Estimates, from a fitted model

For each compound: ML-estimated thermal conductivity [W m⁻¹ K⁻¹]; ML-estimated bulk modulus [GPa]; ML-estimated formation enthalpy [eV/atom]
C2/m Tc3P4: 13.4 190 -0.55
K2RbI3: 1.46 12 -1.69
Cl15Rb7Ti2: 0.54 14 -2.09
Hg0.1Cd0.9Te: 1.60 41 -0.47
manganese monobromide: 2.43 23 -0.84
Zn9CdGeAs8: 2.00 65 -0.25
CeAlFe: 4.42 73 -0.35
Eu2ZnSe3: 1.27 47 -1.80
Hf1.12Co0.245Rh0.735Sb0.9: 5.7 150 -0.91
CaH4SeO6: 1.37 40 -1.48
Gd2.98Ba0.02Fe5O12: 4.55 160 -2.55
Sn0.18SPb0.82: 0.71 46 -0.49
Rb2AgBi3Br12: 0.284 16 -1.00
CuCo2Se2: 3.09 70 -0.26
Pbam Ca5B2Sb6: 1.89 44 -0.69
K2HBr3: 1.04 15 -1.53
Ba3Zr2O7: 2.33 130 -3.56
Te0.1Si0.9: 8.8 68 -0.06
GdNaTe2: 1.42 30 -1.50
FeSb0.01As0.99: 4.24 120 -0.23
Ba0.68Eu0.32TiO3: 2.10 140 -3.46
Rh0.469Co0.201S2: 6.4 110 -0.50
Na2Zn(SnSe3)2: 0.95 21 -0.74
Hf3S3N2: 7.1 110 -1.88